All results below come from a machine-learned surrogate that estimates what the named method would give; none is a calculation or measurement. Some random noise has been added.

We report the ML-estimated r2SCAN segregation energy (negative when the best interface site is more stable than a site inside the semiconductor) for the S_i defect at an interface site in the amorphous HfSiO4/Si(001) stack (remark: an idealized interface; a learned potential made the glass) as -2.5 eV.
In ML-estimated r2SCAN, the segregation energy per atom (most stable interface position minus a position inside the semiconductor) associated with Si occupying one Ge site where VSi2 (CrSi2 type) meets Ge(111) (remark: an idealized interface) is about -0.02 eV.
Using ML-estimated HSE06, we find that the association energy (energy released on pairing, with all species neutral) for substitutional H on the O site in the first coordination shell of C on the O sublattice in Ga2O3 is about -0.6 eV.
Based on ML-estimated HSE06, the pair stabilization energy (energy saved by combining two neutral defects into a neutral complex) for the nearest-neighbour pair of one W atom in an interstitial position and substitutional S on the O site in Cu2O is estimated at 0.3 eV.
We consider a single Zn interstitial at the interface of TaN on SiGe(110) (remark: an idealized interface), for which the ML-estimated r2SCAN segregation energy (negative when the best interface site is more stable than a site inside the semiconductor) is -3.00 eV.
Estimated film-substrate work of separation (including relaxation, with the impurity remaining on the surface where it is more stable) for Ni(001) bonded to TiO2-ended SrTiO3(001) (cubic perovskite structure) with O at a coverage of 0.62 ML in between (remark: not checked against measurements) (ML-estimated r2SCAN): about 0.4 J/m2.
Checked the ML-estimated r2SCAN interfacial segregation energy for S on the Si sublattice located at the Si(001)/YGe boundary (remark: an idealized interface) and got about -3.0 eV.
Our ML-estimated HSE06 estimate of the capture energy (drop in energy on adding one neutral interstitial to the neutral cluster) for the defect in Ge (Fd-3m) made by adding one H atom in an interstitial position to a vacant site bordered by two B in substitutional positions is 2.9 eV.
With ML-estimated HSE06, the defect binding energy (pair and separate parts all uncharged, positive means bound) for a single Si atom replacing In and N at an interstitial site side by side in zinc-blende InP is 2.15 eV.
In ML-estimated r2SCAN, the relaxed work of separation associated with the Ag(111)/tetragonal zirconia-type ZrO2(001) boundary decorated with 5.4e14 atoms/cm² of O (remark: not checked against measurements) is 1.38 J/m2.
The binding energy (energy released when two neutral defects form a neutral pair) that ML-estimated HSE06 assigns to the S interstitial directly beside the Se_S substitutional defect in zinc-blende ZnS is about 0.20 eV.
In the case of an overlayer of Y(0001) on MoB(112) (α-MoB structure) with Cr at 8.7 atoms per nm² at the buried interface (remark: this method has passed no lab check, and failed one on pairs that react), the relaxed film-substrate work of separation from ML-estimated r2SCAN+rVV10 is 3.9 J/m2.
At the ML-estimated HSE06 level, the neutral-pair binding energy (positive when the pair is more stable than its separate neutral parts) for the first-neighbour pair formed by In occupying one Ge site and an interstitial Mn atom in germanium is 1.5 eV.
Within the ML-estimated r2SCAN approximation, the best-site segregation energy (interface minus semiconductor interior) for a single Fe interstitial in the interfacial region of Y5Ge3/Si(111) (remark: an idealized interface) takes the value -2.3 eV.
With exchange and correlation described by ML-estimated r2SCAN, the bulk-to-interface segregation energy for the Ru_i defect sitting between the amorphous Dy2O3 film and the SiGe(001) surface (remark: an idealized interface; a learned potential made the glass) is -0.13 eV.
If ML-estimated r2SCAN is used for an interface between Tm (hcp) and SiGe(001) containing Ga substituting for Si (remark: an idealized interface), the resulting dopant segregation energy (best interface site relative to the semiconductor interior, negative if the interface is preferred) is -1.0 eV.
Within ML-estimated r2SCAN+rVV10, the relaxed work of separation (cost per unit area of detaching the film, with the impurity on the more favourable face) for the Au(001)/LiTaO3(10-10) (lithium niobate structure) interface with an amount of B equivalent to 0.24 ML (remark: this method failed a lab check: a work of adhesion's change between two substrates) comes to 1.19 J/m2.
Here the pair binding energy for the N_i defect immediately neighbouring Si occupying one O site in SnO2 (remark: all defects neutral) is given by ML-estimated HSE06 as 5.84 eV.
